BaF2 in Fm-3m
functional: ML-r²SCAN and r²SCAN+rVV10
static dielectric constant ε0: 7

Li5ErO4 in P-1
functional: ML-r²SCAN, with HSE06's ε∞
static dielectric constant ε0: 12

Ba3ReO5Cl2 in Cmcm
functional: ML-r²SCANh
static dielectric constant ε0: 11

BaS3Sn2 in P21/m
functional: ML-r²SCAN and r²SCAN+rVV10
static dielectric constant ε0: 21

Ca2Cs3H7 in I4/mmm
functional: ML-r²SCAN
static dielectric constant ε0: 9

CdCr4MnS8 in F-43m
functional: ML-r²SCAN and HSE06
static dielectric constant ε0: 10

CoPtGa2O6 in P-1
functional: ML-r²SCAN+U and HSE06
static dielectric constant ε0: 10

AlCrO4Zn in Imma
functional: ML-r²SCAN+U and HSE06
static dielectric constant ε0: 9

GePo2O6 in P21/c
functional: ML-r²SCAN
static dielectric constant ε0: 16

Ba2Ca2BiSbO in I4mm
functional: ML-r²SCAN
static dielectric constant ε0: 21

LiUO2(PO4)·4H2O in P4/n
functional: ML-r²SCAN and r²SCAN+rVV10
static dielectric constant ε0: 5.8

BrLi in Fm-3m
functional: ML-r²SCAN
static dielectric constant ε0: 15

Na2CaTi3O8 in P21
functional: ML-r²SCAN
static dielectric constant ε0: 49

MgWO4 in P-1
functional: ML-r²SCAN
static dielectric constant ε0: 7

GeO8Ra2Si2 in Pmm2
functional: ML-r²SCAN
static dielectric constant ε0: 9

BOS in P1
functional: ML-r²SCAN and r²SCAN+rVV10
static dielectric constant ε0: 4.6